Estimates from a network trained on simulations

We ran ML-DFT (r2SCAN) on triclinic Sn8Ge2Ga in P1 and found that its visible light transmittance of a 10 nm film is 21.8 %.
We ran ML-DFT (r2SCAN) on Tb3PdCu in P-3m1 and found that its visible light transmittance of a 10 nm film is 38.8 %.
We ran ML-DFT (r2SCAN) on tetragonal YCaZr2Sb2 in I4mm and found that its visible light transmittance of a 10 nm film is 39.4 %.
When Ga6B5Pd9Au5 in C2/m is calculated with ML-DFT (r2SCAN), the visible light transmittance of a 10 nm film is 25.9 %.
When tetragonal YZn4As6 in I-42m is calculated with ML-DFT (r2SCAN), the visible light transmittance of a 10 nm film is 46.6 %.
We ran ML-DFT (r2SCAN) on tetragonal MgPdPt2 in P4/mmm and found that its visible light transmittance of a 10 nm film is 22.5 %.
We ran ML-DFT (r2SCAN) on tetragonal CrMo2Al in P42/mmc and found that its visible light transmittance of a 10 nm film is 14.6 %.
When tetragonal EuMg2As2 in I4/mmm is calculated with ML-DFT (r2SCAN), the visible light transmittance of a 10 nm film is 54.4 %.
We ran ML-DFT (r2SCAN) on orthorhombic TaWZr in Amm2 and found that its visible light transmittance of a 10 nm film is 16.2 %.
When Mg2PdAl6 in P-3m1 is calculated with ML-DFT (r2SCAN), the visible light transmittance of a 10 nm film is 13.9 %.
When monoclinic Y6AgP2Ti3 in C2/m is calculated with ML-DFT (r2SCAN), the visible light transmittance of a 10 nm film is 30.6 %.
We ran ML-DFT (r2SCAN) on Y3Co2In in P4/mmm and found that its visible light transmittance of a 10 nm film is 25.0 %.
When rhombohedral Si4Pt2Cu in R-3m is calculated with ML-DFT (r2SCAN), the visible light transmittance of a 10 nm film is 34.8 %.
When cubic VTh4Zn in F-43m is calculated with ML-DFT (r2SCAN), the visible light transmittance of a 10 nm film is 14.2 %.
We ran ML-DFT (r2SCAN) on TiNbAuAl in Pmmm and found that its visible light transmittance of a 10 nm film is 26.3 %.
We ran ML-DFT (r2SCAN) on In2Rh5AlCu2 in P4/mbm and found that its visible light transmittance of a 10 nm film is 26.2 %.